Estimated by a model fitted to DFT

Q: What does ML-predicted r2SCAN+rVV10 give for P-43m Cu3NbSe4(100) on F-43m AlAs(100)?
A: The work of separation per unit area is 1.2 J/m2.

Task: estimate the ML-predicted r2SCAN+rVV10 result for a Mo$_3$Al$_2$C(100) (P4$_1$32)/LiTl(100) (Pm$\bar{3}$m) junction.
Answer: work of separation per unit area 2.29 J/m2

Task: estimate the ML-predicted r2SCAN+rVV10 result for P4/nmm ZrSiS(001) on P2/c InNbO4(010) (remark: this method failed a lab check: work of separation).
Answer: work of separation per unit area 1.13 J/m2

Task: estimate the ML-predicted r2SCAN+rVV10 result for Fd-3m HfW2(100) on Im-3m W(111).
Answer: work of separation per unit area 5.33 J/m2

Q: What does ML-predicted r2SCAN+rVV10 give for Ba(110) on YTaO4(010) (M′-fergusonite structure) (remark: this method failed a lab check: a work of adhesion's change between two substrates)?
A: The interface separation energy is 0.92 J/m2.

Task: estimate the ML-predicted r2SCAN+rVV10 result for a Nb$_2$C(100) (Pnma)/SnSe(010) (Cmcm) junction (remark: this method failed a lab check: work of separation).
Answer: work of separation per unit area 2.17 J/m2

Task: estimate the ML-predicted r2SCAN+rVV10 result for a ZrPtGe(101) (Pnma)/Ti$_6$Ge$_5$(010) (Ibam) junction.
Answer: work of separation per unit area 2.89 J/m2

Q: What does ML-predicted r2SCAN+rVV10 give for a Te$_2$O$_5$(100) (P2$_1$)/Na$_2$S(111) (Fm$\bar{3}$m) junction?
A: The work of separation per unit area is 1.29 J/m2.

Task: estimate the ML-predicted r2SCAN+rVV10 result for a Nb(110) (Im$\bar{3}$m)/Cu$_3$NbSe$_4$(110) (P$\bar{4}$3m) junction (remark: this method failed a lab check: work of separation).
Answer: work of separation per unit area 1.87 J/m2

Q: What does ML-predicted r2SCAN+rVV10 give for a Pt$_5$Se$_4$(001) (P2$_1$/c)/Cu$_3$TaSe$_4$(110) (P$\bar{4}$3m) junction (remark: this method failed a lab check: work of separation)?
A: The work of separation per unit area is 0.72 J/m2.

Task: estimate the ML-predicted r2SCAN+rVV10 result for P6/mmm YGa2(10-11) on F-43m AlAs(110) (remark: this method failed a lab check: work of separation).
Answer: work of separation per unit area 1.47 J/m2

Task: estimate the ML-predicted r2SCAN+rVV10 result for a Mo(110) (Im$\bar{3}$m)/TlInTe$_2$(110) (I4/mcm) junction (remark: this method failed a lab check: work of separation).
Answer: work of separation per unit area 2.29 J/m2

Task: estimate the ML-predicted r2SCAN+rVV10 result for Fm-3m PaAs(100) on Cmcm BaPdS2(010) (remark: this method failed a lab check: work of separation).
Answer: work of separation per unit area 0.95 J/m2

Q: What does ML-predicted r2SCAN+rVV10 give for a TiSi$_2$(010) (Fddd)/YbPd(111) (Pm$\bar{3}$m) junction?
A: The work of separation per unit area is 3.14 J/m2.

Q: What does ML-predicted r2SCAN+rVV10 give for C2/m BaBiO3(001) on P-3m1 Ge2As2Te5(0001)?
A: The work of separation per unit area is 0.32 J/m2.

Q: What does ML-predicted r2SCAN+rVV10 give for a MoN(10$\bar{1}$1) (P6$_3$mc)/Pd$_3$B(001) (Pnma) junction?
A: The work of separation per unit area is 3.24 J/m2.

Q: What does ML-predicted r2SCAN+rVV10 give for a BaF$_2$(110) (Fm$\bar{3}$m)/LiBr(110) (Fm$\bar{3}$m) junction?
A: The work of separation per unit area is 0.63 J/m2.

Q: What does ML-predicted r2SCAN+rVV10 give for P63/mmc MnBi(10-10) on Pmmn CuTe(001)?
A: The work of separation per unit area is 0.26 J/m2.

Q: What does ML-predicted r2SCAN+rVV10 give for a LiZn(110) (Fd$\bar{3}$m)/InN(11$\bar{2}$0) (P6$_3$mc) junction (remark: this method failed a lab check: work of separation)?
A: The work of separation per unit area is 1.87 J/m2.

Task: estimate the ML-predicted r2SCAN+rVV10 result for a TiTe$_2$(0001) (P$\bar{3}$m1)/AgGaTe$_2$(101) (I$\bar{4}$2d) junction (remark: this method failed a lab check: work of separation).
Answer: work of separation per unit area 0.23 J/m2

Task: estimate the ML-predicted r2SCAN+rVV10 result for P63/mmc Co(0001) on P42/mnm MoO2(101).
Answer: work of separation per unit area 2.25 J/m2

Q: What does ML-predicted r2SCAN+rVV10 give for a Hf$_3$Ge(100) (P4$_2$/n)/MgSe(100) (Fm$\bar{3}$m) junction (remark: this method failed a lab check: work of separation)?
A: The work of separation per unit area is 1.69 J/m2.

Q: What does ML-predicted r2SCAN+rVV10 give for a BaAu$_2$P$_4$(001) (Fddd)/RbCaF$_3$(110) (Pm$\bar{3}$m) junction?
A: The work of separation per unit area is 0.53 J/m2.

Task: estimate the ML-predicted r2SCAN+rVV10 result for a LaZn(100) (Pm$\bar{3}$m)/V$_3$B$_4$(001) (Immm) junction.
Answer: work of separation per unit area 3.49 J/m2

Task: estimate the ML-predicted r2SCAN+rVV10 result for a SrRuO$_3$(010) (Pnma)/Zr$_5$Si$_3$(10$\bar{1}$0) (P6$_3$/mcm) junction.
Answer: work of separation per unit area 4.93 J/m2

Task: estimate the ML-predicted r2SCAN+rVV10 result for a W(100) (Im$\bar{3}$m)/PdGe(101) (Pnma) junction.
Answer: work of separation per unit area 3.99 J/m2

Q: What does ML-predicted r2SCAN+rVV10 give for an Au(111) (Fm$\bar{3}$m)/TiGa$_3$(101) (I4/mmm) junction?
A: The work of separation per unit area is 2.64 J/m2.

Task: estimate the ML-predicted r2SCAN+rVV10 result for Pm-3m VRh3(111) on P63/mmc C(0001).
Answer: work of separation per unit area 0.69 J/m2

Q: What does ML-predicted r2SCAN+rVV10 give for P2/c ScNbO4(11-1) on C2/m SrBi2O4(100)?
A: The work of separation per unit area is 0.46 J/m2.

Q: What does ML-predicted r2SCAN+rVV10 give for a VB(001) (Cmcm)/BN(110) (F$\bar{4}$3m) junction (remark: this method failed a lab check: work of separation)?
A: The work of separation per unit area is 2.43 J/m2.

Task: estimate the ML-predicted r2SCAN+rVV10 result for a TbZn(100) (Pm$\bar{3}$m)/Zr$_3$Si(100) (P4$_2$/n) junction.
Answer: work of separation per unit area 2.95 J/m2

Task: estimate the ML-predicted r2SCAN+rVV10 result for a Ti$_6$Ge$_5$(010) (Ibam)/PtSi(101) (Pnma) junction.
Answer: work of separation per unit area 3.06 J/m2